Surrogate-model predictions

| formula | space group | system | theory | result |
|---|---|---|---|---|
| monoclinic ZrO₂ | - | Zr vacancy defect adjacent to a vanadium interstitial | ML-HSE06 hybrid DFT | binding energy (positive if they attract) (between neutral defects) 7.96 eV |
| anatase TiO2 | I41/amd | Mg on Ti's site next to Re on Ti's site | surrogate HSE06 hybrid DFT | binding energy (positive if they attract) (Mg_Ti(-2) + Re_Ti(+1) → Mg_Ti–Re_Ti(-1)) 0.26 eV |